Formula	Space group	Case	Method	Result
body-centered cubic Re	-	isolated Au impurity	ML-DFT-r2SCAN	solution energy relative to the elemental solute 1.2 eV
Ti4RuCu	R-3m	-	ML-DFT-r2SCAN	plasma frequency 3.4 eV